Surrogate-model predictions for known or invented materials (not calculations).

ML-r2SCAN predicts that (Yb,Pb)O$_x$-inserted amorphous SiO$_2$/HfO$_2$ (inserted cations: 75% Yb, 25% Pb) (remark: a learned potential made the glass; this method failed a lab check; the HfO2 is largely crystalline) has a threshold voltage shift ΔV$_{th}$ of -0.446 V.
ML-r2SCAN gives the (33$\bar{2}$) surface plane of Na$_8$W$_9$Fe$_{18}$ [C2/m] a WF of 2.98 eV.
ML-r²SCAN+rVV10 with HSE06 band edges gives single-layer gallium(II) sulfide/zirconium silicon sulfide (remark: this method failed a lab check) a Schottky barrier height for electrons of 1.28 eV.
ML-r2SCAN gives Tb$_4$Ni$_{10}$Ga$_{21}$ [C2/m] a plasma energy of 3.41 eV.
ML-r²SCAN+rVV10 predicts that a hexagonal vanadium aluminum carbide (0001)/rhombohedral indium monoselenide (0001) stack, lattice match 2 (remark: this method failed a lab check) has an ideal work of separation of 2.07 J/m^2.
ML-r2SCAN predicts that MgAg$_2$SiS$_4$ [I222] has an incompressibility of 55 GPa.
ML-BEEF-vdW, on RPBE's structures predicts that the (310) surface plane of LiCa$_2$Ge$_2$ [C2/m] has a ΔE$_{ads}$ of H* (DFT, BEEF-vdW) of -0.44 eV.
ML-r²SCAN+U predicts that Sm$_9$Y$_3$Cr$_8$Ga$_{12}$O$_{48}$ [P$\bar{1}$] has an effective mass of a hole (m*$_h$) of 8.2 mₑ.